At the ML-r2SCAN shifted to the HSE06 gap + spin-orbit coupling level, BiRbSe₂ (space group R3̄m) shows a refractive index at 589 nm of 3.85.